monoclinic Cu₂CdSeTe₃S in Cm | ML-DFT-r2SCAN | r2SCAN electronic dielectric constant 14.0
non-crystalline MgO–TiO₂–Ta₂O₅ (63.6 mol% MgO, 33.8 mol% TiO₂, 2.6 mol% Ta₂O₅) | ML-r2SCAN+rVV10 (remark: a learned potential made the glass) | modulus of elasticity 124 GPa
trigonal Ti₂Cd₂Re₂Mo₂IrW(01-11) slab in P3m1 | ML-r2SCAN+rVV10 | surface energy γ 2.72 J/m2
tetragonal V₂Cr₃Fe₂O₁₀ in I4₁/a, neutral v_Fe center, in the iron-rich limit | ML-r2SCAN+U | ΔEf 1.38 eV
a-B₃₇Ir₃₃Co₃₀ | ML-DFT-r2SCAN (remark: a learned potential made the glass) | volumetric mass density 13.03 g/cm3
Tl2Sn2Se5 in C2/m | ML-r2SCAN+rVV10 (remark: without LO-TO splitting) | highest phonon wavenumber at q = 0 (without LO–TO splitting) 241 1/cm
tetragonal Ba₃Cu₃Sc₄O₁₂ in I4/mcm | ML-DFT-r2SCAN (remark: without LO-TO splitting) | highest phonon wavenumber at q = 0 (without LO–TO splitting) 716 1/cm
tetragonal Sr₂Ga₄ZnAs₃ in P-4m2 | ML-DFT-r2SCAN | shear modulus 20.9 GPa
monoclinic Zn₄ZrTiO₈ in C2/m, V_Ti migration, ion charge: 2, path: the easiest | ML-r2SCAN+U on a learned potential's paths | migration barrier 2.01 eV
In0.5625Al0.4375As0.8125P0.1875/In0.5Al0.25Ga0.25As on InP(110) | ML-HSE06+SOC (remark: this method failed a lab check) | valence-band offset (In₀.₅₆₂₅Al₀.₄₃₇₅As₀.₈₁₂₅P₀.₁₈₇₅ minus In₀.₅Al₀.₂₅Ga₀.₂₅As) -0.16 eV
cubic pyrochlore scandium pyrogermanate, N_O center, at the chemical potential limit most favorable to the defect | ML-r2SCAN with HSE06 band edges (remark: further charges may be stable) | formation energy with the Fermi level at midgap 2.37 eV
monoclinic GdNbO₄ (010) with a defect chalcopyrite ZnAl₂Se₄ (100) overlayer | ML-r2SCAN+rVV10 (remark: this method failed a lab check) | work of separation W_sep 0.23 J/m2